Estimated by a model fitted to DFT

| Formula | System | Functional | Result |
|---|---|---|---|
| monoclinic HfO2 | P_O-Be_i complex | estimated HSE06 | complex binding energy, P_O(-1) + Be_i(0) → P_O–Be_i(-1) 0.56 eV |
| silicon | O in place of one Si atom next to interstitial Li | ML-HSE06 | binding energy in the neutral charge state 1.4 eV |
| 4H-SiC | missing Si atom beside a Zn_C substitution | surrogate HSE06 | complex binding energy for total charge +2 4.15 eV |
| α-Al2O3 | substitutional Hf on the Al site in the first coordination shell of interstitial Cu | ML-HSE06 | reaction energy gain for Hf_Al(0) + Cu_i(+1) → Hf_Al–Cu_i(+1) 0.75 eV |